Estimated by a model fitted to DFT

Compound; Space group; Case; Method; Remark; Result
4H-SiC; -; C vacancy paired with interstitial K; surrogate HSE06; shallow levels aren't counted; thermodynamic charge transition level (0/-1) from the valence band 2.17 eV
o-HfO2; Pca21; Be interstitial next to Sc substituting for Hf; estimated HSE06; shallow levels aren't counted; -1/-3 ionization level above the VBM 5.62 eV
α-Al2O3; -; nearest-neighbor pair of tin at an aluminum site and a Ca_Al substitution; ML-HSE06; shallow levels aren't counted; +1/0 ionization level above the VBM 0.66 eV